All results below come from a machine-learned surrogate that estimates what the named method would give; none is a calculation or measurement. Some random noise has been added.

Using ML-predicted HSE06, we find that the total complex binding energy (summed formation energies of the neutral constituents minus that of the neutral cluster) for a monovacancy with two Se substituted in its first shell in silicon is 5.5 eV.
Question: For PtZn on Si(001) with P occupying one Si site at the interface (remark: an idealized interface), what is the dopant segregation energy (best interface site relative to the semiconductor interior, negative if the interface is preferred) in ML-predicted r2SCAN? Answer: -0.8 eV.
In the ML-predicted HSE06 description of one Nb atom in an interstitial position next to one C atom in place of a host O atom in TiO2 (I41/amd) (remark: all defects neutral), the pairwise binding energy is 4.5 eV.
[ML-predicted r2SCAN] The impurity-modified work of separation for an overlayer of Ir(001) on zircon-type ZrSiO4(100) with 1.7 atoms of F per square nanometre at the buried interface (remark: not checked against measurements) is 0.73 J/m².
ML-predicted r2SCAN | a layer of In(101) on a substrate of ZnO(10-10) (wurtzite structure) with S at 11.9 atoms per nm² sandwiched between them (remark: not checked against measurements) | relaxed work of separation (cost per unit area of detaching the film, with the impurity on the more favourable face) | 0.8 J/m²
The predicted binding energy (drop in energy from two distant neutral defects to one neutral pair) for the first-neighbour pair formed by Nb on the Al sublattice and Mn at an interstitial site in AlAs (F-43m), using ML-predicted HSE06, is 1.4 eV.
The table lists the ML-predicted HSE06 complex binding energy (sum of the two neutral formation energies minus that of the neutral pair) for the nearest-neighbour pair of Cl occupying one O site and Ag on the Mg sublattice in MgO (Fm-3m) as 5.83 eV.
The ML-predicted HSE06 value of the binding energy (cost of moving the two defects far apart, all species neutral) for an interstitial Fe atom in the first coordination shell of substitutional Sb on the Ge site in SiGe is 0.43 eV.
Within the ML-predicted HSE06 approximation, the total binding energy for the vacancy-centred AlPV cluster in Ge (Fd-3m) (remark: all defects neutral) takes the value 2.0 eV.
